Surrogate-model predictions

With estimated r2SCAN, we obtain for substitutional Zn on the Si sublattice diffusing with a Si vacancy with charge -1 in 3C-SiC a migration enthalpy of 4.18 eV.

With estimated HSE06, we obtain for As on Mg's site next to interstitial Na in periclase (MgO) a binding energy (Fermi level at mid-gap) of -0.12 eV.

With ML-estimated HSE06, we obtain for the 1NN complex of Zn substituting for Si with one S atom in place of a host Ge atom in zinc-blende SiGe [F-43m] (an ordered alloy) a binding energy (positive if they attract) (between neutral defects) of 3.09 eV.

Calculations on the interstitial H atom [-1] in LaAlO3 [R-3c] (rhombohedral) with ML-predicted HSE06 yield a kinetic barrier to long-range diffusion of 0.93 eV.